Predictions of a model fitted to DFT for materials that may not exist (not first-principles results)

We ran ML-r²SCAN on largely disordered W₃Ag on a-HfO₂ (remark: a learned potential made the glass) and found that its unrelaxed work of separation is 2.39 J/m².

We ran ML-r²SCAN on a neutral missing nitrogen atom in hexagonal InGa₃N₄ in P6₃mc, hexagonal (N-rich) and found that its formation energy is 2.03 eV.

We ran an ML model of a dielectric-dependent hybrid+SOC on the junction between β-Al₁.₂₅In₀.₂₅Ga₀.₅O₃ and β-Al₁.₅In₀.₂₅Ga₀.₂₅O₃ on a (001) β-Ga₂O₃ substrate (remark: this method failed a lab check) and found that its hole barrier from the first layer into the second is 0.08 eV.

We ran an ML model of a dielectric-dependent hybrid+SOC on the junction between β-Al₁.₂₅Ga₀.₇₅O₃ and β-Al₀.₇₅In₀.₂₅GaO₃ on a (010) β-Al₁.₂₅In₀.₂₅Ga₀.₅O₃ substrate (remark: this method failed a lab check) and found that its electron barrier from the first layer into the second is -0.84 eV.

We ran ML-r²SCAN+rVV10 on monoclinic Ga₅SnAs₃Se in C2/m, monoclinic and found that its shear modulus is 37.1 GPa.

When AlP(110) on top of Cu₂ZnSnS₄(100) is calculated with ML-r²SCAN+rVV10 with HSE06 band edges, the valence offset (film less substrate) is -0.51 eV.

When a (010) slab of orthorhombic Zr₇Nb₂Fe₂Mo in Immm, orthorhombic is calculated with ML-RPBE, the adsorption energy of H by RPBE is -0.91 eV.

We ran ML-r²SCAN on crystalline NbNiN2 on amorphous SiO2 (remark: a learned potential made the glass; this method failed a lab check) and found that its effective work function is 3.97 eV.

When Ag2MgGeS4 in I-4 (at 300 K) is calculated with ML-r²SCAN, the isotopically pure lattice thermal conductivity is 0.64 W/(m K).

When hexagonal FeCo₄Pd₃ in P6̄m2, hexagonal is calculated with ML-r²SCAN, the bulk modulus is 190 GPa.

We ran ML-r²SCAN on orthorhombic HoScRu₂Si₄ in Pmn2₁, orthorhombic (remark: 4f levels left out) and found that its estimated band gap is 0.00 eV.

When the TaB–SiGe(110) interface is calculated with ML-r²SCAN with HSE06 band edges (remark: this method failed a lab check), the electron barrier is 0.63 eV.

When a (112) slab of orthorhombic MnNiSn in Cmcm, orthorhombic is calculated with ML-RPBE, the adsorption energy of H by RPBE is -0.50 eV.

We ran ML-r²SCAN on crystalline Cr₃Nb on a-Al₂O₃, with 4.5 interfacial O atoms per nm² (remark: a learned potential made the glass) and found that its unrelaxed work of separation is 2.17 J/m².

When a neutral missing bismuth atom in tetragonal LiBiSnS₄ in P4/nnc, tetragonal (Bi-rich) is calculated with ML-r²SCAN, the formation energy is 3.16 eV.

When amorphous S85Zn15 oxide is calculated with ML-r²SCAN+rVV10 (remark: a learned potential made the glass), the Young's modulus is 41.9 GPa.